Surrogate-model predictions

- α-Al2O3, Si_Al-Te_O complex: estimated HSE06 association energy for Si_Al(+1) + Te_O(+4) → Si_Al–Te_O(+5) -1.04 eV
- HfO2 (Pca21), Be_Hf-Te_O complex: estimated HSE06 binding energy (positive if they attract) (Be_Hf(-2) + Te_O(0) → Be_Hf–Te_O(-2)) 1.68 eV